Within ML-r2SCAN+rVV10 with HSE06 band edges, the Va_Sn defect in stannite Ag2CdSnSe4 (remark: further charges may be stable) is found to have a transition level ε(+1/0) measured from the VBM of 0.44 eV. Within ML-r2SCAN with HSE06 band edges, the Va_Sc defect in hexagonal Sc5CuTe3S5 [P63/m] (growth conditions giving the lowest defect formation energy) (remark: further charges may be stable) is found to have a defect formation enthalpy with the Fermi energy at midgap of 1.48 eV. Within ML-r2SCAN+rVV10, BaCu2O2 (100) on a RuO2 (100) substrate (remark: this method failed a lab check) is found to have a work of separation (WoS) of 1.25 J m⁻². Within ML-DFT-r2SCAN, Sc3BiGe [C2/m] is found to have an estimated bandgap of 0.00 eV.